Surrogate-model predictions

ML-estimated r²SCAN+rVV10 predicts that P63/mmc CaIn2P2(10-12) on Fm-3m Na2Se(111) has a work of separation of 0.5 J/m².
ML-estimated r²SCAN+rVV10 gives Ni(111) on top of fluorite-structured NiSi<sub>2</sub>(111) (remark: this method has passed no lab check, and failed one on pairs that react) a work of separation of 4 J/m².
ML-estimated r²SCAN+rVV10 predicts that Ta<sub>2</sub>AlC(0001) on an IrGe<sub>4</sub>(0001) substrate has a work of separation of 4.3 J/m².
ML-estimated r²SCAN+rVV10 gives P63/mmc Ti2AlN(0001) on Pnnm CuSe2(010) a work of separation of 3.7 J/m².
ML-estimated r²SCAN+rVV10 gives Pm-3m Pd3Sn(111) on Pm-3m ScRh3(111) a work of separation of 3.8 J/m².
ML-estimated r²SCAN+rVV10 predicts that Fd-3m Ti2C(100) on P-3m1 SnS2(0001) (remark: this method failed a lab check: work of separation) has a work of separation of 3.3 J/m².
ML-estimated r²SCAN+rVV10 predicts that AlInAs<sub>2</sub>(100) [zincblende (110)] on a ZnSe(100) substrate has a work of separation of 0.7 J/m².
ML-estimated r²SCAN+rVV10 predicts that CsH(100) on a SnS<sub>2</sub>(0001) substrate has a work of separation of 0.3 J/m².
ML-estimated r²SCAN+rVV10 predicts that RuO<sub>2</sub>(110) on a Mo<sub>3</sub>Ga(100) substrate has a work of separation of 3.7 J/m².
ML-estimated r²SCAN+rVV10 predicts that LaSb(100) on a CaF<sub>2</sub>(111) substrate (remark: this method failed a lab check: work of separation) has a work of separation of 0.5 J/m².
ML-estimated r²SCAN+rVV10 gives SiO<sub>2</sub>(100) [P4<sub>1</sub>2<sub>1</sub>2] on a K<sub>2</sub>SnCl<sub>6</sub>(110) substrate a work of separation of 1.2 J/m².
ML-estimated r²SCAN+rVV10 gives Ir(110) on a FeP<sub>2</sub>(010) substrate (remark: this method failed a lab check: work of separation) a work of separation of 4.2 J/m².
ML-estimated r²SCAN+rVV10 predicts that CoSi(110) on a LiI(100) substrate (remark: this method failed a lab check: work of separation) has a work of separation of 0.3 J/m².
ML-estimated r²SCAN+rVV10 gives MgAu(110) on a ZnSnP<sub>2</sub>(110) substrate (remark: this method failed a lab check: work of separation) a work of separation of 1.4 J/m².
ML-estimated r²SCAN+rVV10 predicts that CoSi(100) on a Ni(100) substrate has a work of separation of 4 J/m².
ML-estimated r²SCAN+rVV10 predicts that F-43m GaSb(110) on Pm-3m SrZrO3(100) has a work of separation of 0.6 J/m².
ML-estimated r²SCAN+rVV10 gives Cu<sub>3</sub>VSe<sub>4</sub>(100) on a cubic ZnS(110) substrate a work of separation of 0.6 J/m².
ML-estimated r²SCAN+rVV10 gives Pm-3m PbTiO3(100) on P4/nmm AgLaOS(102) a work of separation of 1.6 J/m².
ML-estimated r²SCAN+rVV10 predicts that Al(111) on top of anti-CdI2-structured Ta<sub>2</sub>C(0001) (remark: this method has passed no lab check, and failed one on pairs that react) has a work of separation of 4 J/m².
ML-estimated r²SCAN+rVV10 gives Pt(111) on a MgTe(11-20) substrate (remark: this method failed a lab check: work of separation) a work of separation of 1.7 J/m².
ML-estimated r²SCAN+rVV10 gives YbHg(111) on a RuAl<sub>2</sub>(111) substrate (remark: this method failed a lab check: work of separation) a work of separation of 2.1 J/m².
ML-estimated r²SCAN+rVV10 predicts that SiO<sub>2</sub>(100) [P4<sub>1</sub>2<sub>1</sub>2] on an AgInSe<sub>2</sub>(110) substrate has a work of separation of 1.4 J/m².
ML-estimated r²SCAN+rVV10 predicts that NiB(010) on a ZrGe(010) substrate has a work of separation of 2.8 J/m².
ML-estimated r²SCAN+rVV10 predicts that P312 SrGeTeO6(11-20) on Pmc21 InGaN2(100) [wurtzite (11-20)] has a work of separation of 1.6 J/m².
ML-estimated r²SCAN+rVV10 predicts that Fdd2 PdF4(010) on Cmce Bi2TeO6(110) has a work of separation of 1.5 J/m².
ML-estimated r²SCAN+rVV10 predicts that Pm-3m SrHg(110) on Pbam Pb3O4(100) (remark: this method failed a lab check: work of separation) has a work of separation of 2 J/m².
ML-estimated r²SCAN+rVV10 gives PtGe<sub>2</sub>(110) on a RuTe<sub>2</sub>(100) substrate (remark: this method failed a lab check: work of separation) a work of separation of 1.3 J/m².
ML-estimated r²SCAN+rVV10 gives Zr<sub>2</sub>Si(211) on a Ni<sub>2</sub>Ge(001) substrate a work of separation of 4 J/m².
ML-estimated r²SCAN+rVV10 predicts that Nb<sub>3</sub>Te<sub>4</sub>(10-10) on a Co<sub>2</sub>Si(100) substrate has a work of separation of 2.8 J/m².
ML-estimated r²SCAN+rVV10 gives Nb<sub>2</sub>B<sub>3</sub>(010) on a SrCaSi(100) substrate (remark: this method failed a lab check: work of separation) a work of separation of 1.5 J/m².
ML-estimated r²SCAN+rVV10 gives TaB<sub>2</sub>(10-11) on a Ni<sub>3</sub>Ge(110) substrate a work of separation of 4.4 J/m².
ML-estimated r²SCAN+rVV10 predicts that CoAl(100) on a Cu<sub>3</sub>VSe<sub>4</sub>(100) substrate (remark: this method failed a lab check: work of separation) has a work of separation of 2.8 J/m².